Surrogate-model predictions

ML-HSE06 predicts that the V_O-K_i complex in HfO2 (space group Pca21) has a defect-pair binding energy for v_O(-2) + K_i(+1) → v_O–K_i(-1) of 1.53 eV.
ML-predicted HSE06 predicts that a complex of a Cd_B substitution and a V_B vacancy in cubic BAs (space group F-43m) (remark: shallow levels aren't counted) has a transition level below conduction band (-2/-3) of 0.19 eV.
surrogate HSE06 predicts that C_i carrying total charge 0 in wurtzite ZnO has a long-range migration barrier of 1.98 eV.
ML-HSE06 gives a vacancy on the Ge site beside O at a Si site in zinc-blende SiGe (space group F-43m) (an ordered alloy) an energy lowering upon pairing, O_Si(0) + v_Ge(0) → O_Si–v_Ge(0) of 2.63 eV.
ML-estimated HSE06 gives a single Sb atom replacing Al adjacent to Ti occupying one Al site in wurtzite AlN (space group P63mc) (remark: shallow levels aren't counted) a thermodynamic +1/0 level above the valence band of 3.57 eV.
estimated HSE06 predicts that Li on Si's site next to interstitial vanadium (V, which isn't a vacancy) in diamond cubic Si (space group Fd-3m) (remark: shallow levels aren't counted) has a (0/-1) defect level above the top of the valence band of 1.07 eV.
surrogate HSE06 predicts that a vacant zinc site beside boron at a zinc site in InGaZnO4 (space group P2/m) (an ordered alloy) has a charge-neutral pair binding energy of 2.72 eV.
ML-estimated HSE06 gives C on La's site next to C on O's site in hexagonal La2O3 (space group P-3m1) a binding energy for all-neutral constituents of 4.37 eV.
ML-estimated HSE06 predicts that one Hf atom in place of a host Al atom adjacent to interstitial N in α-Al2O3 (space group R-3c) (remark: shallow levels aren't counted) has a ε(+2/+1) measured down from the conduction band edge of 5.98 eV.
ML-HSE06 predicts that a chlorine interstitial next to interstitial chlorine in diamond has a binding energy (Fermi level at the valence band's top) of 0.32 eV.
ML-HSE06 predicts that the interstitial Be atom [+2] in CdTe (space group F-43m) (zinc-blende) has a migration barrier of 0.74 eV.
ML-HSE06 predicts that a single B atom replacing Zr immediately neighbouring Ca substituting for Zr in monoclinic ZrO2 (remark: shallow levels aren't counted) has a transition level for +1/0 relative to the VBM of 0.78 eV.